Estimated by a model fitted to DFT

TiAl(110)/YNi2(100) interface by ML-estimated r2SCAN+rVV10 -> work of separation 3.19 J m⁻²
Ta3Al2C(100)/LaPb3(100) interface by ML-estimated r2SCAN+rVV10 -> work of separation 2.58 J m⁻²
fcc Co(110)/ZnO(10-10) interface by ML-estimated r2SCAN+rVV10 (remark: this method failed a lab check: work of separation) -> work of separation 1.68 J m⁻²
WP2(010)/Ta5B6(010) interface by ML-estimated r2SCAN+rVV10 -> work of separation 2.82 J m⁻²
P-3m1 PtTe2(0001) on P-31m Ta2N(11-2-1) by ML-estimated r2SCAN+rVV10 -> work of separation 1.74 J m⁻²
Pm-3n Mo3Ge(110) on I4/mcm BaTe2(112) by ML-estimated r2SCAN+rVV10 (remark: this method failed a lab check: work of separation) -> work of separation 2.5 J m⁻²
Cr5B3(001)/CaI2(0001) interface by ML-estimated r2SCAN+rVV10 (remark: this method failed a lab check: work of separation) -> work of separation 0.28 J m⁻²
film of Be(0001) on SnO2(101) by ML-estimated r2SCAN+rVV10 (remark: this method failed a lab check: a work of adhesion's change between two substrates) -> work of separation 2.84 J m⁻²
Pnma PtSi(100) on Cmcm HfSi2(001) by ML-estimated r2SCAN+rVV10 -> work of separation 2.7 J m⁻²
RhTe(10-10)/Ni3Ge(110) interface by ML-estimated r2SCAN+rVV10 -> work of separation 2.32 J m⁻²
RbI(110)/K2PtS2(001) interface by ML-estimated r2SCAN+rVV10 -> work of separation 0.44 J m⁻²
Ta5B6(010)/ErSb(100) interface by ML-estimated r2SCAN+rVV10 -> work of separation 2.26 J m⁻²
TmIn3(110)/Ti2GaN(0001) interface by ML-estimated r2SCAN+rVV10 -> work of separation 3.09 J m⁻²
AuZn(100)/K3As(0001) interface by ML-estimated r2SCAN+rVV10 (remark: this method failed a lab check: work of separation) -> work of separation 1.07 J m⁻²
Hf3Si2(100)/Li(111) interface by ML-estimated r2SCAN+rVV10 -> work of separation 2.1 J m⁻²
Pd2B(010)/cubic La2O3(110) interface by ML-estimated r2SCAN+rVV10 (remark: this method failed a lab check: work of separation) -> work of separation 1.25 J m⁻²